Surrogate-model predictions (not first-principles results).

an ML model of a dielectric-dependent hybrid + spin-orbit coupling predicts that the junction between SrTi0.5Zr0.5O3 and Y0.5Bi0.5Al0.25Sc0.75O3, coherently strained to (001)-oriented BiInO3 (remark: this method failed a lab check) has an electron barrier from the first layer into the second of 0.31 eV.